LaSc0.75In0.25O3/K0.5Na0.5Ta0.25Nb0.75O3 on PrScO3(001)
functional: an ML model of a dielectric-dependent hybrid + spin-orbit coupling
remark: this method failed a lab check
conduction band offset ΔEc (positive if lower in LaSc₀.₇₅In₀.₂₅O₃): -3.3 eV

β-Al1.25In0.5Ga0.25O3/β-Al0.5In0.25Ga1.25O3 on β-Ga2O3(010)
functional: an ML model of a dielectric-dependent hybrid + spin-orbit coupling
remark: this method failed a lab check
conduction band offset ΔEc (positive if lower in β-Al₁.₂₅In₀.₅Ga₀.₂₅O₃): -0.2 eV

junction between LaGaO₃ and BaSn₀.₅Zr₀.₅O₃ on a (001) LaScO₃ substrate
functional: an ML model of a dielectric-dependent hybrid + spin-orbit coupling
remark: this method failed a lab check
conduction band offset ΔEc (positive if lower in LaGaO₃): 1.0 eV

KNbO3/BiAl0.5Y0.5O3 on KTaO3(001)
functional: an ML model of a dielectric-dependent hybrid + spin-orbit coupling
remark: this method failed a lab check
conduction band offset ΔEc (positive if lower in KNbO₃): 1.0 eV

junction between PbHfO₃ and BaTiO₃ on a (001) SrZr₀.₂₅Sn₀.₇₅O₃ substrate
functional: an ML model of a dielectric-dependent hybrid + spin-orbit coupling
remark: this method failed a lab check
conduction band offset ΔEc (positive if lower in PbHfO₃): -0.7 eV

junction between β-Ga₂O₃ and β-Al₁.₂₅In₀.₅Ga₀.₂₅O₃ on a (−201) β-Al₁.₂₅In₀.₂₅Ga₀.₅O₃ substrate
functional: an ML model of a dielectric-dependent hybrid + spin-orbit coupling
remark: this method failed a lab check
conduction band offset ΔEc (positive if lower in β-Ga₂O₃): 0.6 eV

junction between β-Al₁.₂₅In₀.₂₅Ga₀.₅O₃ and β-Ga₀.₅Al₁.₅O₃ on a (010) β-In₀.₂₅Ga₁.₇₅O₃ substrate
functional: an ML model of a dielectric-dependent hybrid + spin-orbit coupling
remark: this method failed a lab check
conduction band offset ΔEc (positive if lower in β-Al₁.₂₅In₀.₂₅Ga₀.₅O₃): 0.7 eV

junction between β-Ga₀.₇₅Al₁.₂₅O₃ and β-Al₀.₅In₀.₂₅Ga₁.₂₅O₃ on a (010) β-Ga₂O₃ substrate
functional: an ML model of a dielectric-dependent hybrid + spin-orbit coupling
remark: this method failed a lab check
conduction band offset ΔEc (positive if lower in β-Al₁.₂₅Ga₀.₇₅O₃): -1.1 eV

junction between BiGaO₃ and KTaO₃ on a (001) La₀.₅Bi₀.₅ScO₃ substrate
functional: an ML model of a dielectric-dependent hybrid + spin-orbit coupling
remark: this method failed a lab check
conduction band offset ΔEc (positive if lower in BiGaO₃): -0.1 eV

junction between Ag₀.₅Na₀.₅NbO₃ and KNbO₃ on a (001) K₀.₅Ag₀.₅TaO₃ substrate
functional: an ML model of a dielectric-dependent hybrid + spin-orbit coupling
remark: this method failed a lab check
conduction band offset ΔEc (positive if lower in Na₀.₅Ag₀.₅NbO₃): -0.2 eV

junction between SrSn₀.₂₅Hf₀.₇₅O₃ and Sr₀.₅Ba₀.₅HfO₃ on a (001) LaGaO₃ substrate
functional: an ML model of a dielectric-dependent hybrid + spin-orbit coupling
remark: this method failed a lab check
conduction band offset ΔEc (positive if lower in SrHf₀.₇₅Sn₀.₂₅O₃): -0.6 eV

junction between Pb₀.₅Ca₀.₅SnO₃ and YIn₀.₇₅Al₀.₂₅O₃ on a (001) SrZrO₃ substrate
functional: an ML model of a dielectric-dependent hybrid + spin-orbit coupling
remark: this method failed a lab check
conduction band offset ΔEc (positive if lower in Ca₀.₅Pb₀.₅SnO₃): 1.3 eV

SrHfO3/K0.5Na0.5TaO3 on Ba0.5Ca0.5HfO3(001)
functional: an ML model of a dielectric-dependent hybrid + spin-orbit coupling
remark: this method failed a lab check
conduction band offset ΔEc (positive if lower in SrHfO₃): -2.3 eV

β-AlIn0.25Ga0.75O3/β-Al1.5In0.25Ga0.25O3 on β-Al1.25Ga0.75O3(001)
functional: an ML model of a dielectric-dependent hybrid + spin-orbit coupling
remark: this method failed a lab check
conduction band offset ΔEc (positive if lower in β-AlIn₀.₂₅Ga₀.₇₅O₃): 0.4 eV

junction between AgNbO₃ and YIn₀.₅Sc₀.₅O₃ on a (001) CaHfO₃ substrate
functional: an ML model of a dielectric-dependent hybrid + spin-orbit coupling
remark: this method failed a lab check
conduction band offset ΔEc (positive if lower in AgNbO₃): 3.3 eV

junction between β-Al₀.₅In₀.₂₅Ga₁.₂₅O₃ and β-Ga₁.₂₅Al₀.₇₅O₃ on a (−201) β-Al₀.₅Ga₁.₅O₃ substrate
functional: an ML model of a dielectric-dependent hybrid + spin-orbit coupling
remark: this method failed a lab check
conduction band offset ΔEc (positive if lower in β-Al₀.₅In₀.₂₅Ga₁.₂₅O₃): 0.3 eV

junction between β-Ga₁.₅In₀.₅O₃ and β-Ga₁.₂₅Al₀.₇₅O₃ on a (001) β-Al₁.₅In₀.₂₅Ga₀.₂₅O₃ substrate
functional: an ML model of a dielectric-dependent hybrid + spin-orbit coupling
remark: this method failed a lab check
conduction band offset ΔEc (positive if lower in β-In₀.₅Ga₁.₅O₃): 1.1 eV

junction between PbTiO₃ and PbGe₀.₇₅Hf₀.₂₅O₃ on a (001) SrTiO₃ substrate
functional: an ML model of a dielectric-dependent hybrid + spin-orbit coupling
remark: this method failed a lab check
conduction band offset ΔEc (positive if lower in PbTiO₃): 0.4 eV

junction between KNbO₃ and Bi₀.₅La₀.₅InO₃ on a (001) LaLuO₃ substrate
functional: an ML model of a dielectric-dependent hybrid + spin-orbit coupling
remark: this method failed a lab check
conduction band offset ΔEc (positive if lower in KNbO₃): 1.6 eV

junction between BaGe₀.₅Hf₀.₅O₃ and Ag₀.₅Na₀.₅SbO₃ on a (001) SrTiO₃ substrate
functional: an ML model of a dielectric-dependent hybrid + spin-orbit coupling
remark: this method failed a lab check
conduction band offset ΔEc (positive if lower in BaHf₀.₅Ge₀.₅O₃): -4.0 eV

junction between YInO₃ and LaInO₃ on a (001) BaTiO₃ substrate
functional: an ML model of a dielectric-dependent hybrid + spin-orbit coupling
remark: this method failed a lab check
conduction band offset ΔEc (positive if lower in YInO₃): 0.1 eV

junction between NaSbO₃ and La₀.₅Y₀.₅Al₀.₂₅Lu₀.₇₅O₃ on a (001) SrTiO₃ substrate
functional: an ML model of a dielectric-dependent hybrid + spin-orbit coupling
remark: this method failed a lab check
conduction band offset ΔEc (positive if lower in NaSbO₃): 3.9 eV

junction between Pb₀.₅Ba₀.₅TiO₃ and Sr₀.₅Ca₀.₅Sn₀.₂₅Ti₀.₇₅O₃ on a (001) K₀.₅Ag₀.₅TaO₃ substrate
functional: an ML model of a dielectric-dependent hybrid + spin-orbit coupling
remark: this method failed a lab check
conduction band offset ΔEc (positive if lower in Ba₀.₅Pb₀.₅TiO₃): 0.3 eV

junction between Sr₀.₅Pb₀.₅Hf₀.₂₅Sn₀.₇₅O₃ and KTaO₃ on a (001) LaAl₀.₅Sc₀.₅O₃ substrate
functional: an ML model of a dielectric-dependent hybrid + spin-orbit coupling
remark: this method failed a lab check
conduction band offset ΔEc (positive if lower in Sr₀.₅Pb₀.₅Hf₀.₂₅Sn₀.₇₅O₃): -1.2 eV